Machine-learning estimates, not calculations

Ga2O3 (C2/m), In migration by the interstitial mechanism, β-phase, charge +1
functional: ML-DFT (r2SCAN)
migration barrier: 0.93 eV

OZn, Coᵢ diffusion, +1 charge state
functional: ML-predicted DFT (r2SCAN)
migration barrier: 0.8 eV

bixbyite O₃Y₂ (Ia-3), Scᵢ diffusion, +3 charge state
functional: surrogate hybrid DFT (HSE06)
migration barrier: 1.68 eV

Si (Fd-3m), Y migration by the interstitial mechanism, diamond-cubic, charge +1
functional: ML-predicted hybrid DFT (HSE06)
migration barrier: 1.68 eV

garnet Al₅O₁₂Y₃ (Ia-3d), Asᵢ diffusion, +3 charge state
functional: ML-predicted DFT (r2SCAN)
migration barrier: 1.13 eV

GaSb, diffusion of the Ti_Ga-V_Ga complex, -1 charge state
functional: surrogate DFT (r2SCAN)
migration barrier: 1.69 eV

rock-salt CTa (Fm-3m), diffusion of the Cr_C-V_C complex
functional: estimated DFT (r2SCAN)
migration barrier: 4.07 eV

InGaZnO4 (P2/m), Ca migration by the interstitial mechanism, ordered crystalline, charge +2
functional: ML-predicted hybrid DFT (HSE06)
migration barrier: 1.1 eV

AsGa, diffusion of the S_As-V_As complex, neutral
functional: ML-hybrid DFT (HSE06)
migration barrier: 2.71 eV

MgO, Reᵢ diffusion, neutral
functional: ML-DFT (r2SCAN)
migration barrier: 0.9 eV

rutile GeO₂ (P4₂/mnm), Nᵢ diffusion, -3 charge state
functional: estimated DFT (r2SCAN)
migration barrier: 1.67 eV

fluorite-type NiSi₂ (Fm-3m), diffusion of the Mn_Si-V_Si complex
functional: surrogate DFT (r2SCAN)
migration barrier: 1.82 eV

4H-CSi (P6₃mc), diffusion of the S_Si-V_Si complex, neutral
functional: ML-DFT (r2SCAN)
migration barrier: 5.21 eV

ZrO2 (P21/c), I migration by the vacancy mechanism, monoclinic, on O's site, paired with a vacancy of O, charge +1
functional: ML-hybrid DFT (HSE06)
migration barrier: 2.93 eV

TaN (P-6m2), Hf migration by the vacancy mechanism, WC-type, on N's site, paired with a vacancy of N
functional: estimated DFT (r2SCAN)
migration barrier: 4.85 eV

TiO2 (P42/mnm), Al migration by the interstitial mechanism, rutile, charge +1
functional: estimated hybrid DFT (HSE06)
migration barrier: 1.06 eV